# Learned estimates of DFT results for known or invented materials (not first-principles results)

With ML-HSE06 with spin–orbit coupling, we obtain for the In0.1875Al0.8125N/In0.1875Al0.5Ga0.3125N interface grown on In0.125Ga0.875N(0001) (remark: this method failed a lab check) a conduction-band edge of In0.1875Al0.5Ga0.3125N above that of In0.1875Al0.8125N of -0.32 eV.

Calculations on P3RhSr2 [P21/c, No. 14] with ML-r2SCAN yield an estimated bandgap of 0.00 eV.

Calculations on a (100)-oriented AgCu5Zn2 surface [Pbam, No. 55] with ML-r2SCAN yield a WF of 4.58 eV.

Calculations on Ag2BiIn3P4S7 [P3m1, No. 156] with ML-r2SCAN yield an effective mass (holes) of 0.87 m0.

Calculations on a (100)-oriented FeSeSi surface [P21/c, No. 14] (from the bulk band edges) with ML-HSE06 yield an ionization energy of 5.70 eV.

With ML-r²SCAN+rVV10, we obtain for a neutral Ba vacancy in Ba2RhCu [R3m] (Ba-rich) a ΔEf of 2.26 eV.

Calculations on an indium-on-zinc antisite defect (InZn) in In2Te6Zn3 [R3, No. 146] (in the growth that favours it most) with ML-r²SCAN+rVV10 with HSE06 band edges (remark: further charges may be stable) yield a formation energy for EF in the middle of the band gap of 0.25 eV.

Calculations on NaSn2Sb2 [R3m] with ML-r²SCAN+rVV10 yield a shear modulus of elasticity of 14.2 GPa.